A fitted model's guesses for real and hypothetical materials (not calculations)

crystal & method & remark & result \\
\hline
glassy AlSiON (21.8 at.% Al, 16.5 at.% Si, 53.7 at.% O and 8 at.% N) & ML-DFT-r2SCAN & a learned potential made the glass & estimated band gap including tail states 3.71 eV \\
glassy S-Ge-Te-Ga (15 at.% Ge, 9 at.% Te and 7 at.% Ga, balance S) & ML-DFT-HSE06 & a learned potential made the glass & estimated bandgap energy with band tails omitted 2.32 eV \\